Estimates, from a fitted model

Columns: ML-estimated band gap [eV]; ML-estimated room-temperature thermal conductivity [W/mK]; ML-estimated volume per atom [Å³ per atom]
Cs₂AgBiI₃.₈₈Br₂.₁₂: 2.04, 0.292, 40.7
ErScO3: 5.87, 2.78, 12.17
SnS₀.₉₇Se₁.₀₃: 1.57, 3.98, 24.4
BiI₀.₄Br₂.₆: 2.38, 0.413, 35.5
BaLaAgSe₃: 2.27, 0.93, 28.2
Pr₂Br₀.₃NCl₂.₇: 3.61, 1.09, 23.9
Sr₈Ga₁₀B₁₂S₄₁: 3.50, 1.45, 21.0
Y₄InSbS₉: 1.96, 0.84, 22.4
Zn₀.₈₄Be₀.₁₆Se: 3.03, 4.67, 21.7
K2RuO3: 0.68, 2.41, 16.46
Rb₃AlP₂ (P1̄): 1.56, 1.04, 32.9
K₂CeP₁.₂As₀.₈O₈: 2.74, 2.39, 15.99
Zn₅Cd₂Ga₂Te₆Se₄: 1.82, 1.68, 27.2
Ba₀.₆Cd₁.₄GeSe₂Te₂: 1.67, 0.494, 30.6
Re₂Ag₅I₁₂Cl: 1.32, 0.319, 33.4
Mn3BS5 (Pbam): 1.49, 2.49, 17.35